Machine-learning estimates, not calculations

At the estimated HSE06 hybrid DFT level, a substitutional Be impurity at the C site adjacent to an interstitial Na atom in 4H-silicon carbide shows a binding energy Eb (energy cost of separating the pair) for (Be_C-Na_i)^- from Be_C^2- + Na_i^+ of 1.58 eV.